Predictions of a model fitted to DFT for known or invented materials

Compound	Space group	Case	Method	Defect formation enthalpy ΔH_f [eV]
ZnCdS2	P-4	neutral vacancy on the S sublattice (VS), S-rich regime	ML-HSE06	3.1
ZnBe3Se4	I-42m	neutral Se vacancy, Se-rich	ML-r²SCAN	4.2
TeCu3S4	I-42m	neutral vacancy on the Te sublattice (VTe), Te-rich regime	ML-r²SCAN	1.1
Fe3NbO7	C2221	neutral O vacancy, O-rich	ML-r²SCAN	3.3
AlFeCu2O5	P1	neutral vacancy on the O sublattice (VO), O-rich regime	ML-r2SCAN+U	2.8
Cu4Ga10Mg6O15	Pbca	neutral vacancy on the O sublattice (VO), O-rich regime	ML-r²SCAN	4.5
S3Ni	Pm-3m	neutral vacancy on the Ni sublattice (VNi), Ni-rich regime	ML-r²SCAN	1.0
Ga2GeTe	I-42d	neutral Ge vacancy, Ge-rich	ML-r2SCAN+rVV10	2.3
Ru8Ag8O27	P-4m2	neutral vacancy on the O sublattice (VO), O-rich regime	ML-r²SCAN	0.3
Ru2HfGa	Fm-3m	neutral Ru vacancy, Ru-rich	ML-r²SCAN	1.1
AlCuSrSi2S7	P3_1	neutral vacancy on the S sublattice (VS), S-rich regime	ML-r2SCAN+rVV10	2.4
K3Cu3SbAs6O20	Pnma	neutral K vacancy, K-rich	ML-r²SCAN	4.1
Sc5GeSe5	C2/m	neutral vacancy on the Se sublattice (VSe), Se-rich regime	ML-r²SCAN	4.3
KFeGe2TiO8	P-1	neutral vacancy on the O sublattice (VO), O-rich regime	ML-r2SCAN+U	3.3
spinel Rh2MnO4	-	neutral vacancy on the O sublattice (VO), O-rich regime	ML-r²SCAN	3.5
CdMgSe2	I-42d	neutral vacancy on the Se sublattice (VSe), Se-rich regime	ML-r2SCAN+rVV10	3.5
AuTi2Hf25C9N7	P4/mmm	neutral vacancy on the N sublattice (VN), N-rich regime	ML-r²SCAN	3.4
EuSb4Te7	P-3m1	neutral Eu vacancy, Eu-rich	ML-r2SCAN+rVV10	3.2
TiV2C3	P-3m1	neutral Ti vacancy, Ti-rich	ML-LDA	5.3
Nb4Sr13O23	C2	neutral vacancy on the O sublattice (VO), O-rich regime	ML-r²SCAN	5.9
tau-boride Al3Co20B6	-	neutral vacancy on the Co sublattice (VCo), Co-rich regime	ML-r²SCAN	1.1
Sb2Nb3S6	P6_3/mcm	neutral vacancy on the Sb sublattice (VSb), Sb-rich regime	ML-r²SCAN	0.8
Sr8BiZr7O24	P-1	neutral O vacancy, O-rich	ML-r²SCAN	2.8
Cd2GeP4	Pnma	neutral Cd vacancy, Cd-rich	ML-r²SCAN	1.8
AlMg3Sm4	R-3m	neutral vacancy on the Mg sublattice (VMg), Mg-rich regime	ML-r²SCAN	1.3
HfSe2	P-3m1	neutral vacancy on the Se sublattice (VSe), Se-rich regime	ML-r2SCAN+rVV10	3.9
MgPdSb	F-43m	neutral Mg vacancy, Mg-rich	ML-r²SCAN	2.3
SnSrO2	P2_1/m	neutral vacancy on the Sn sublattice (VSn), Sn-rich regime	ML-r²SCAN	3.2
BaCs2Te2	Ibam	neutral vacancy on the Te sublattice (VTe), Te-rich regime	ML-r2SCAN+rVV10	4.2
Tc3MnGe3C2	P-4m2	neutral vacancy on the Mn sublattice (VMn), Mn-rich regime	ML-r²SCAN	1.1
Np3PaSr4N8	R-3m	neutral vacancy on the N sublattice (VN), N-rich regime	ML-r²SCAN	3.5
Ag2Mg	P6_3/mmc	neutral vacancy on the Mg sublattice (VMg), Mg-rich regime	ML-r²SCAN	1.4